At the ML-r²SCAN level, ordered Ba0.5Sr0.5BeGe (space group P4mm) shows an interband imaginary permittivity ε″ at 1.5 eV of 10.
According to ML-r²SCAN, TiGaMoNi (space group F-43m) has an interband imaginary permittivity ε″ at 1.5 eV of 30.
According to ML-r²SCAN, V6MoAg (space group Cmmm) has an interband imaginary permittivity ε″ at 1.5 eV of 37.
At the ML-r²SCAN level, Mg5Cu4Sn (space group C2/m) shows an interband imaginary permittivity ε″ at 1.5 eV of 29.
At the ML-r²SCAN level, Ir2HfCu (space group Cmcm) shows an interband imaginary permittivity ε″ at 1.5 eV of 28.
According to ML-r²SCAN, TiW3Si2 (space group P1) has an interband imaginary permittivity ε″ at 1.5 eV of 31.
According to ML-r²SCAN, V5Si2Ni6Ge2B5 (space group P2/m) has an interband imaginary permittivity ε″ at 1.5 eV of 27.
According to ML-r²SCAN, Zr5Ru6Mg (space group Immm) has an interband imaginary permittivity ε″ at 1.5 eV of 22.
At the ML-r²SCAN level, LaMg4P (space group Pmma) shows an interband imaginary permittivity ε″ at 1.5 eV of 29.
According to ML-r²SCAN, LaScMgPt2 (space group I-4m2) has an interband imaginary permittivity ε″ at 1.5 eV of 20.
At the ML-r²SCAN level, MgZrRuCo (space group F-43m) shows an interband imaginary permittivity ε″ at 1.5 eV of 25.
According to ML-r²SCAN, La3Cu2Al7 (space group R-3m) has an interband imaginary permittivity ε″ at 1.5 eV of 38.
According to ML-r²SCAN, Pt2NiAl (space group I4/mmm) has an interband imaginary permittivity ε″ at 1.5 eV of 25.
At the ML-r²SCAN level, Hf5CoZn4 (space group P-1) shows an interband imaginary permittivity ε″ at 1.5 eV of 26.
At the ML-r²SCAN level, LiY2Sn6 (space group Cmmm) shows an interband imaginary permittivity ε″ at 1.5 eV of 30.
At the ML-r²SCAN level, Mg3Cu4In (space group I4/mmm) shows an interband imaginary permittivity ε″ at 1.5 eV of 10.